Predictions of a model fitted to DFT for known or invented materials (not simulated directly).

ML-DFT (PBEsol) predicts that the (0001) surface of CaRh3Zn2 in P6/mmm has a work function of 3.76 eV.